Machine-learning estimates for real and hypothetical materials (not first-principles results).

ML-r2SCAN+rVV10 with HSE06 band edges run on β-Ag2MoO4 (110) covered by cubic PbSe (100) finished: band offset VBM(PbSe) − VBM(Ag2MoO4) = 1.6 eV
ML-r2SCAN+rVV10 with HSE06 band edges run on orthorhombic Pd2B (010)/zircon-type HfSiO4 (110) (remark: this method failed a lab check) finished: Ec − EF at the interface = 2.4 eV